Rough figures, taken from calculations and perturbed at random

We ran approximate HSE06 hybrid DFT on Li in an interstitial position paired with a N-for-O substitution in monoclinic hafnium(IV) oxide and found that its (3+/2+) thermodynamic transition level above the valence band edge is 1.64 eV.